Approximate values from a learned model for possibly hypothetical materials (not calculations).

[an ML model of a dielectric-dependent hybrid with spin–orbit coupling] AgNbO3/K0.5Ag0.5TaO3 on SrTiO3(001) (remark: this method failed a lab check): ΔEc (K₀.₅Ag₀.₅TaO₃ relative to AgNbO₃) = 0.69 eV
[an ML model of a dielectric-dependent hybrid with spin–orbit coupling] PbZr₀.₂₅Sn₀.₇₅O₃/LaSc₀.₅In₀.₅O₃ on a (001) GdScO₃ substrate (remark: this method failed a lab check): ΔEc (LaSc₀.₅In₀.₅O₃ relative to PbZr₀.₂₅Sn₀.₇₅O₃) = 2.60 eV
[an ML model of a dielectric-dependent hybrid with spin–orbit coupling] LaAl₀.₇₅Lu₀.₂₅O₃/LaAl₀.₅Ga₀.₅O₃ on a (001) SrTiO₃ substrate (remark: this method failed a lab check): ΔEc (LaAl₀.₅Ga₀.₅O₃ relative to LaAl₀.₇₅Lu₀.₂₅O₃) = -0.55 eV
[an ML model of a dielectric-dependent hybrid with spin–orbit coupling] sodium tantalate/KTa₀.₅Sb₀.₅O₃ on a (001) SrHf₀.₂₅Ti₀.₇₅O₃ substrate (remark: this method failed a lab check): ΔEc (KTa₀.₅Sb₀.₅O₃ relative to NaTaO₃) = 0.61 eV
[an ML model of a dielectric-dependent hybrid with spin–orbit coupling] lead metastannate/potassium niobate on a (001) Ba₀.₅Pb₀.₅TiO₃ substrate (remark: this method failed a lab check): ΔEc (KNbO₃ relative to PbSnO₃) = -0.70 eV
[an ML model of a dielectric-dependent hybrid with spin–orbit coupling] β-Al0.75In0.5Ga0.75O3/β-AlIn0.25Ga0.75O3 on β-Al0.25In0.25Ga1.5O3(−201) (remark: this method failed a lab check): ΔEc (β-AlIn₀.₂₅Ga₀.₇₅O₃ relative to β-Al₀.₇₅In₀.₅Ga₀.₇₅O₃) = 0.35 eV
[an ML model of a dielectric-dependent hybrid with spin–orbit coupling] β-AlGaO3/β-Al0.75In0.5Ga0.75O3 on β-Ga2O3(010) (remark: this method failed a lab check): ΔEc (β-Al₀.₇₅In₀.₅Ga₀.₇₅O₃ relative to β-AlGaO₃) = -1.14 eV
[an ML model of a dielectric-dependent hybrid with spin–orbit coupling] La₀.₅Bi₀.₅YO₃/SrZr₀.₅Ge₀.₅O₃ on a (001) K₀.₅Na₀.₅TaO₃ substrate (remark: this method failed a lab check): ΔEc (SrZr₀.₅Ge₀.₅O₃ relative to La₀.₅Bi₀.₅YO₃) = 1.24 eV
[an ML model of a dielectric-dependent hybrid with spin–orbit coupling] β-Al0.75Ga1.25O3/β-In0.5Ga1.5O3 on β-Al1.5In0.25Ga0.25O3(001) (remark: this method failed a lab check): ΔEc (β-In₀.₅Ga₁.₅O₃ relative to β-Al₀.₇₅Ga₁.₂₅O₃) = -1.07 eV
[an ML model of a dielectric-dependent hybrid with spin–orbit coupling] β-(Al₀.₂₅Ga₀.₇₅)₂O₃/β-(Al₀.₆₂₅Ga₀.₃₇₅)₂O₃ on a (001) β-Al₀.₇₅In₀.₂₅GaO₃ substrate (remark: this method failed a lab check): ΔEc (β-Al₁.₂₅Ga₀.₇₅O₃ relative to β-Al₀.₅Ga₁.₅O₃) = 0.72 eV
[an ML model of a dielectric-dependent hybrid with spin–orbit coupling] PbZr₀.₂₅Ti₀.₇₅O₃/LaAl₀.₂₅Ga₀.₇₅O₃ on a (001) SrZr₀.₅Hf₀.₅O₃ substrate (remark: this method failed a lab check): ΔEc (LaAl₀.₂₅Ga₀.₇₅O₃ relative to PbZr₀.₂₅Ti₀.₇₅O₃) = 1.95 eV
[an ML model of a dielectric-dependent hybrid with spin–orbit coupling] Sr0.5Ca0.5SnO3/SrSnO3 on SrHf0.25Ti0.75O3(001) (remark: this method failed a lab check): ΔEc (SrSnO₃ relative to Sr₀.₅Ca₀.₅SnO₃) = -0.20 eV